# Estimates from a network trained on simulations for possibly hypothetical materials

According to ML-DFT-r2SCAN, an ErAu contact to InAlP<sub>2</sub>(110) has a γ<sub>int</sub> of -0.3 J m⁻².